Estimates from a network trained on simulations for real and hypothetical materials:

compound, symmetry, system, theory, remark, result
Os on InAs(001), -, -, ML-r2SCAN, -, energy per unit interface area 1.77 J/m^2
amorphous Sr50Y41Hf9 oxide, -, -, ML-r2SCAN with HSE06's shift, a learned potential made the glass; this method failed a lab check, estimated Tauc gap 4.65 eV
silver metavanadate (AgVO₃), Cm, manganese incorporated on the vanadium sublattice, "an ML model of the study of a defect (r2SCAN, against HSE06's band edges)", further charges may be stable, "formation energy of the defect with the Fermi level at mid-gap, under growth conditions that favour it 1.25 eV"
Ti9ZnGe2CN2, P-6m2, -, ML-r2SCAN, -, bulk resistivity at room temperature 61 μΩ·cm